* KNbO3–BiScO3 heterointerface grown on PrScO3(001): an ML model of a dielectric-dependent hybrid + spin-orbit coupling (remark: this method failed a lab check) valence band offset (KNbO3 relative to BiScO3) -0.52 eV
* orthorhombic ZrSnSe3 (Pnma, No. 62): ML-r2SCAN and HSE06 high-frequency dielectric constant 9.5
* hexagonal BaNi3Si2 (P6_3/mmc, No. 194): ML-r2SCAN E_f -0.51 eV per atom
* InGaAs (In fraction 0.5)–AlGaAs (Al fraction 0.6875) heterointerface grown on InP(001): ML-HSE06 + spin-orbit coupling (remark: this method failed a lab check) conduction band offset (Al0.6875Ga0.3125As relative to In0.5Ga0.5As) 0.70 eV
* amorphous In77Ag18Ga5 oxide: ML-r2SCAN+rVV10 (remark: a learned potential made the glass) mass density 6.94 g/cm3
* tetragonal Mg4NiZn3 (P4/mmm, No. 123): ML-r2SCAN modulus of rigidity 31.3 GPa
* In0.875Ga0.125As0.8125P0.1875–In0.75Al0.125Ga0.125As0.0625P0.9375 heterointerface grown on InAs(001): ML-HSE06 + spin-orbit coupling (remark: this method failed a lab check) conduction band offset (In0.75Al0.125Ga0.125As0.0625P0.9375 relative to In0.875Ga0.125As0.8125P0.1875) 0.50 eV
* Ag6PdRh2 (P42/mmc): ML-r2SCAN estimated VBM–CBM gap 0.00 eV